Predictions of a model fitted to DFT for known or invented materials (not simulated directly)

When Co36SnBe17N18 (P-6m2) is calculated with ML-GGA-PBEsol, the states at Fermi level is 0.512 per eV per atom. When BaGd2PtO5 (P4/mbm) is calculated with ML-r²SCAN, the largest spin moment within a sphere is 6.94 μB. When Cs2NbOCl5 (Cmcm) is calculated with ML-r2SCAN+rVV10, the vibrational free energy (298 K) is -35 meV/atom. We ran ML-r²SCAN on Ho7Zn7In7Ga7Ag2 (P63mc) and found that its hydrostatic bulk modulus is 76 GPa.